Compound, Symmetry, Functional, Lowest of the three principal unscreened plasma energies [eV]
BiIn2MoO8, Cmmm, ML-DFT (r2SCAN), 0.60
Zr4CuW2, Cmcm, ML-DFT (r2SCAN), 2.61
Mg4SiAl, Amm2, ML-DFT (r2SCAN), 4.99
TiTa2Re8, C2/m, ML-DFT (r2SCAN), 4.04
Nb2Fe3Ir3, Pmmm, ML-DFT (r2SCAN), 3.93
Sc2GaAl, Fm-3m, ML-DFT (r2SCAN), 3.65
Nb4Mn5Ga, P4/mmm, ML-DFT (r2SCAN), 1.48
Sr2Au5Al3, P-4m2, ML-DFT (r2SCAN), 3.34